Approximate values from a learned model for possibly hypothetical materials (not calculations):

formula, symmetry, theory, result
AlHgSeBr, P3m1, ML-r2SCAN+rVV10, hole mass 0.71 m_e
V6OF11, Cm, ML-r2SCAN+U, hole mass 11.5 m_e
Mg8Se2S5Cl2, Immm, ML-r2SCAN+rVV10, hole mass 1.04 m_e
Sr6Al6B2Se17, P-31m, ML-DFT-r2SCAN, hole mass 5.4 m_e
W11MoO36, Pmmm, ML-DFT-r2SCAN, hole mass 2.62 m_e
Ca2ScSbO6, C2/m, ML-DFT-r2SCAN, hole mass 2.15 m_e
Ga2AgLiSe4, I-4, ML-DFT-r2SCAN, hole mass 0.91 m_e
Ni2CuLaBa2F14, Aea2, ML-r2SCAN+U, hole mass 16.6 m_e
α-NpNa2O4, -, ML-DFT-r2SCAN, hole mass 31.5 m_e
PdCoLi4O6, C2, ML-r2SCAN+U, hole mass 3.6 m_e
Al2GaIn3Zn6S15, P31m, "ML-r2SCAN, without spin-orbit coupling, averaged at 300 K, over all directions", mean hole mass 1.41 mₑ
SiP4, P41212, ML-DFT-r2SCAN, hole mass 1.32 m_e
SrH4As2O8, P1, ML-r2SCAN+rVV10, hole mass 12.3 m_e
BaUZr2O8, P-62c, ML-DFT-r2SCAN, hole mass 2.87 m_e
CaH26C24N4O12, P3m1, ML-r2SCAN+rVV10, hole mass 10.6 m_e
Ge6H16Cl2N2O3, P21, ML-r2SCAN+rVV10, hole mass 3.13 m_e
GaMgLa3Na6S16, P63, ML-r2SCAN+rVV10, hole mass 3.5 m_e
C3H7NO7Zn, P212121, ML-r2SCAN+rVV10, hole mass 7.9 m_e
Na3CrV2O8, C2/m, ML-r2SCAN+U, hole mass 6.1 m_e
ZnCs2Br4, Pnma, ML-r2SCAN+rVV10, hole mass 2.03 m_e
NiZn7O8, F-43m, "ML-r2SCAN, averaged at 300 K, over all directions", mean hole mass 2.97 mₑ
TlTbF4, C2/c, ML-DFT-r2SCAN, hole mass 2.40 m_e
Fe2Zn2O2SeS, Cm, ML-DFT-r2SCAN, hole mass 5.9 m_e
CsAsO2F2, Pnma, ML-DFT-r2SCAN, hole mass 15.9 m_e